Machine-learning estimates, not calculations

## Al2O3, vacancy-mediated Fe_Al (V_Al partner), q = -1, θ-phase
estimated HSE06 results
migration barrier: 3 eV

## 4H-SiC (P63mc), first-neighbour pair formed by the Zn-on-Si substitution and the Cl-on-Si substitution
ML-HSE06 results
remark: shallow levels aren't counted
-1/-2 level, VBM-referenced: 2.94 eV

## HfO2 (Pca21), B occupying one Hf site immediately neighbouring substitutional Sr on the Hf site
ML-estimated HSE06 results
binding energy for all-neutral constituents: 1.86 eV

## monoclinic ZrO2, P_O-O_i pair
estimated HSE06 results
remark: shallow levels aren't counted
+5/+3 level, VBM-referenced: 1.7 eV

## Si, substitutional vanadium atom paired with a substitutional N atom
surrogate DFT-HSE06 results
binding energy ($\mathrm{N_{Si}}^{0}$ + $\mathrm{vanadium_{Si}}^{0}$ → ($\mathrm{N_{Si}}$-$\mathrm{vanadium_{Si}}$)$^{0}$, positive if bound): 1.76 eV